Neural-network predictions for materials that may not exist

Calculations on the (010) surface of Sm2IrTa3O12 in P-1 with ML-DFT (r2SCAN) (remark: 4f levels left out) yield an ionization energy of 4.99 eV.

Calculations on the (010) surface of LiHg2InTe4 in Pmn21 with ML-r2SCAN+rVV10 yield an ionization energy of 5.48 eV.

Calculations on the (100) surface plane of tetragonal ordered Sn0.25Ge0.25Si0.5 in I-42d with ML-DFT (r2SCAN) yield an ionization energy of 4.89 eV.

With ML-DFT (r2SCAN), we obtain for the (10-1) surface plane of monoclinic Al4BaO7 in C2/c an ionization energy of 6.09 eV.